Estimated by a model fitted to DFT

polar orthorhombic HfO2, Lu_Hf-Mg_Hf pair; estimated HSE06; energy lowering upon pairing, Lu_Hf(0) + Mg_Hf(+1) → Lu_Hf–Mg_Hf(+1) 0.91 eV
hexagonal GaN, substitutional Fe on the Ga site next to the W-on-Ga substitution; ML-predicted HSE06; complex binding energy, Fe_Ga(0) + W_Ga(+1) → Fe_Ga–W_Ga(+1) 0.38 eV
diamond cubic Si, Se occupying one Si site next to H at an interstitial site; ML-HSE06; pair binding energy at total charge +1 1.77 eV